Surrogate-model predictions

ML-predicted HSE06 run on α-GaN, defect pair of a W substitutional on Ga and a Ca substitutional on Ga finished: pair binding energy for neutral pair from neutral constituents (positive means attraction) = 3.11 eV
ML-estimated r2SCAN run on diamond-cubic C [No. 227], diffusion of interstitial Te, 1+ charge state finished: migration barrier = 5.93 eV
surrogate HSE06 run on InGaZnO4 [P2/m], As on O's site next to P on In's site, an ordered alloy (remark: shallow levels aren't counted) finished: (5+/3+) charge transition level above the VBM = 0.86 eV
ML-predicted HSE06 run on alpha-Al2O3, defect pair of a P substitutional on Al and a Cl substitutional on O (remark: shallow levels aren't counted) finished: (-/3-) charge transition level above the VBM = 6.89 eV
surrogate HSE06 run on wurtzite ZnO [P63mc], Y on Zn's site next to interstitial Zn (remark: shallow levels aren't counted) finished: (3+/2+) charge transition level above the VBM = 2.2 eV
ML-estimated HSE06 run on SiC [F-43m], Cr migration by the vacancy mechanism, 3C, on Si's site, paired with a vacancy of Si, charge +2 finished: migration barrier = 6.65 eV
ML-HSE06 run on bixbyite In2O3 [Ia-3], C on O's site next to Se on O's site (remark: shallow levels aren't counted) finished: (4+/2+) charge transition level above the VBM = 2.05 eV
surrogate HSE06 run on diamond-cubic Ge [No. 227], defect pair of Na in an interstitial position and C in an interstitial position (remark: shallow levels aren't counted) finished: (+/0) charge transition level above the VBM = 0.41 eV
estimated HSE06 run on wurtzite AlN [P63mc], Be on Al's site next to Sn on Al's site finished: pair binding energy for (Be_Al-Sn_Al)⁺ from Be_Al⁰ + Sn_Al⁺ (positive means attraction) = 0.14 eV
surrogate HSE06 run on orthorhombic HfO2 [No. 29], defect pair of a Ta substitutional on Hf and a P substitutional on Hf (remark: shallow levels aren't counted) finished: (2+/0) charge transition level above the VBM = 4.11 eV
surrogate HSE06 run on CaF2 [Fm-3m], Ga on F's site next to a vacancy of Ca (remark: shallow levels aren't counted) finished: (4+/3+) charge transition level below the CBM = 8.08 eV
ML-predicted HSE06 run on tetragonal ZrO2 [No. 137], migration of the Fe_Zr–V_Zr pair, 3- charge state finished: migration barrier = 3.09 eV
surrogate HSE06 run on cubic InP [No. 216], defect pair of a Na substitutional on In and a Cd substitutional on In finished: pair binding energy for neutral pair from neutral constituents (positive means attraction) = 0.46 eV
ML-predicted HSE06 run on monoclinic ordered Hf0.5Zr0.5O2 [No. 7], defect pair of a S substitutional on O and an I substitutional on O, an ordered alloy finished: pair binding energy for (I_O-S_O)⁻ from I_O⁻ + S_O⁰ (positive means attraction) = 0.65 eV
surrogate HSE06 run on β-Ga2O3 [No. 12], defect pair of N in an interstitial position and a Ga-site vacancy finished: pair binding energy for (V_Ga-N_i)⁻ from V_Ga²⁻ + N_i⁺ (positive means attraction) = 3.37 eV
ML-HSE06 run on zinc-blende BAs, defect pair of O in an interstitial position and Ni in an interstitial position finished: pair binding energy for Fermi energy at mid-gap (positive means attraction) = 0.34 eV